crystal, space group, system, functional, remark, result
AsCr₂MnO₈, No. 65, -, ML-DFT-HSE06, -, estimated VBM–CBM gap 0.00 eV
CdZnGe2P4, I-4, Al on Zn's site, ML-DFT-HSE06, further charges may be stable, (+1/0) thermodynamic transition level above the valence band edge 1.84 eV